Estimated by a model fitted to DFT

Q: What does ML-predicted HSE06 give for one Fe atom in an interstitial position in the first coordination shell of one N atom in place of a host O atom in monoclinic HfO2 in P21/c (remark: shallow levels aren't counted)?
A: The location of ε(+3/+2) above the valence band edge is 1.28 eV.

Task: estimate the ML-HSE06 result for Sr replacing a Zr atom next to a vacant Zr site in baddeleyite (ZrO2) (remark: shallow levels aren't counted).
Answer: position of the -2/-4 level above the VBM 2.2 eV

Q: What does ML-estimated HSE06 give for the first-neighbour pair formed by the Ga_i defect and Sn at a site normally held by Ga in β-Ga2O3?
A: The neutral binding energy is -0.23 eV.

Q: What does ML-predicted HSE06 give for a single Ge atom replacing C directly beside interstitial H in 4H-SiC (remark: shallow levels aren't counted)?
A: The distance of the +1/-1 level below the conduction band is 1.26 eV.